Surrogate-model predictions

tetragonal zirconium(IV) oxide, tantalum interstitial migration, 4+ charge state / ML-estimated HSE06 / migration barrier: 2.53 eV
4H-carborundum, lanthanum–vacancy pair moving on the carbon sublattice, 3+ charge state / ML-predicted HSE06 / migration barrier: 5.41 eV